Estimated by a model fitted to DFT

With estimated HSE06, we obtain for the Ti_Hf-Na_i complex in HfO2 (space group Pca21) a fixed-charge binding energy (q = -3) of 0.14 eV.

Calculations on Mn on the Al site beside Mg substituting for Al in wurtzite AlN with ML-estimated HSE06 yield a reaction energy gain for Mg_Al(-1) + Mn_Al(-1) → Mg_Al–Mn_Al(-2) of -0.56 eV.

With surrogate HSE06, we obtain for a single Li atom replacing Zn adjacent to substitutional As on the Zn site in wurtzite ZnO (space group P63mc) a binding energy of the complex formed via As_Zn(+2) + Li_Zn(-1) → As_Zn–Li_Zn(+1) of 1.07 eV.

Calculations on the Ag-on-W substitution and substitutional C on the Se site side by side in bulk 2H-WSe2 with surrogate HSE06 yield a fixed-charge binding energy (q = 0) of 0.78 eV.

With ML-estimated HSE06, we obtain for La substituting for Ga paired with a missing Ga atom in crystalline InGaZnO4, with Ga and Zn ordered in rows a binding energy in the neutral charge state of 1.13 eV.

With ML-HSE06, we obtain for Ge on Si's site next to I on C's site in 4H-SiC (space group P63mc) a neutral complex dissociation energy of 0.01 eV.

Calculations on interstitial Na next to interstitial vanadium (V, which isn't a vacancy) in zinc-blende GaAs (space group F-43m) with ML-estimated HSE yield an Eb (Na_i^{+} + vanadium_i^{+} -> (Na_i-vanadium_i)^{2+}, isolated defects minus complex) of -0.07 eV.

With ML-estimated HSE06, we obtain for Zn on Ga's site next to interstitial Na in GaSb-I an energy released by the reaction Zn_Ga(-1) + Na_i(+1) → Zn_Ga–Na_i(0) of 0.32 eV.